Estimated by a model fitted to DFT

compound; symmetry; case; theory; remark; result
zinc-blende GaAs; F-43m; B on Ga's site next to W on Ga's site; ML-estimated DFT-HSE06; shallow levels aren't counted; (+3/+2) charge transition level above the VBM 0.15 eV
theta-Al2O3; C2/m; N on O's site next to interstitial Cu; ML-DFT-HSE06; shallow levels aren't counted; (0/-2) charge transition level above the VBM 6.52 eV